Estimates for ideal, clean interfaces

P63/mmc Ti(10-11) on R-3 ZnTiO3(0001) was studied in ML-predicted r²SCAN+rVV10 (remark: this method failed a lab check: work of separation), where its interface separation energy equals 2.81 J/m^2.
Within ML-predicted r²SCAN+rVV10, CaAg(111) grown on HfSi(001) is found to have an interface separation energy of 1.75 J/m^2.
Within ML-predicted r²SCAN+rVV10, LaPb3(111) grown on YB4(100) is found to have an interface separation energy of 1.65 J/m^2.
Pnnm In4Se3(010) on F-43m GaP(100) was studied in ML-predicted r²SCAN+rVV10, where its interface separation energy equals 0.63 J/m^2.
Within ML-predicted r²SCAN+rVV10, LaH2(111) grown on Zr5Si3(0001) is found to have an interface separation energy of 1.94 J/m^2.
Within ML-predicted r²SCAN+rVV10, PdSe2(001) grown on K3OI(100) is found to have an interface separation energy of 0.73 J/m^2.
Ge2As2Te5(0001) grown on K2Pt(111) was studied in ML-predicted r²SCAN+rVV10, where its interface separation energy equals 0.35 J/m^2.
CuMnAs(001) grown on Y2BiO2(001) was studied in ML-predicted r²SCAN+rVV10, where its interface separation energy equals 2.57 J/m^2.
CuInS2(101) grown on CaMg2N2(10-11) was studied in ML-predicted r²SCAN+rVV10, where its interface separation energy equals 0.87 J/m^2.
TaTe4(100) grown on MnF2(110) was studied in ML-predicted r²SCAN+rVV10 (remark: this method failed a lab check: work of separation), where its interface separation energy equals 0.37 J/m^2.
Within ML-predicted r²SCAN+rVV10, ZrB12(100) grown on AgTcO4(001) (remark: this method failed a lab check: work of separation) is found to have an interface separation energy of 2.28 J/m^2.
Pm-3m LaCd(100) on C2/m Ni3Sn4(001) was studied in ML-predicted r²SCAN+rVV10, where its interface separation energy equals 2.44 J/m^2.
Within ML-predicted r²SCAN+rVV10, NbB(111) grown on TaNi2(001) is found to have an interface separation energy of 4.76 J/m^2.
Within ML-predicted r²SCAN+rVV10, VRh3(100) grown on NiSi2(111) is found to have an interface separation energy of 4.19 J/m^2.
Within ML-predicted r²SCAN+rVV10, HgIn(11-20) grown on Ni(111) is found to have an interface separation energy of 2.45 J/m^2.
Pnnm Pd2B(101) on P-3m1 ZrSe2(0001) was studied in ML-predicted r²SCAN+rVV10 (remark: this method failed a lab check: work of separation), where its interface separation energy equals 0.77 J/m^2.
Within ML-predicted r²SCAN+rVV10, ZnAs2(100) grown on AlAs(100) is found to have an interface separation energy of 1.06 J/m^2.
Within ML-predicted r²SCAN+rVV10, AlAs(111)A grown on Ba2PCl(0001) is found to have an interface separation energy of 0.47 J/m^2.
C2/m Ni3Sn4(001) on P4/mmm Sr2Nb5O9(001) was studied in ML-predicted r²SCAN+rVV10, where its interface separation energy equals 1.15 J/m^2.
Within ML-predicted r²SCAN+rVV10, Co2FeAl(110) grown on MnAl(001) is found to have an interface separation energy of 4.12 J/m^2.
ThSe(100) grown on KNO3(11-20) was studied in ML-predicted r²SCAN+rVV10 (remark: this method failed a lab check: work of separation), where its interface separation energy equals 1.09 J/m^2.
Within ML-predicted r²SCAN+rVV10, Pt(111) on Si-ended Ti3SiC2(0001) (312 MAX structure) (remark: this method has passed no lab check, and failed one on pairs that react) is found to have a work of interfacial separation per unit area of 4.7 J/m^2.
Within ML-predicted r²SCAN+rVV10, NbO(100) grown on CoSi(100) is found to have an interface separation energy of 4.34 J/m^2.
Within ML-predicted r²SCAN+rVV10, Te(10-10) grown on Al4C3(0001) is found to have an interface separation energy of 0.43 J/m^2.
Within ML-predicted r²SCAN+rVV10, YPd3(110) grown on Mo3Ge(110) is found to have an interface separation energy of 4.35 J/m^2.
Within ML-predicted r²SCAN+rVV10, BaCO3(001) grown on 4H SiC(0001)B is found to have an interface separation energy of 1.44 J/m^2.
Within ML-predicted r²SCAN+rVV10, Ta2Se(001) grown on MgSb2O6(100) (remark: this method failed a lab check: work of separation) is found to have an interface separation energy of 0.46 J/m^2.
Cu(111) grown on Ni2B(101) was studied in ML-predicted r²SCAN+rVV10, where its interface separation energy equals 3.64 J/m^2.
Within ML-predicted r²SCAN+rVV10, YPt2(100) grown on ZnAl2Se4(100) (remark: this method failed a lab check: work of separation) is found to have an interface separation energy of 1.23 J/m^2.
Co2MnGa(110) grown on Y2BiO2(001) was studied in ML-predicted r²SCAN+rVV10, where its interface separation energy equals 2.7 J/m^2.
Within ML-predicted r²SCAN+rVV10, RbErO2(0001) grown on AlInAs2(112) [zincblende (110)] is found to have an interface separation energy of 0.3 J/m^2.
Within ML-predicted r²SCAN+rVV10, TbAs(100) grown on TaS2(0001) is found to have an interface separation energy of 0.98 J/m^2.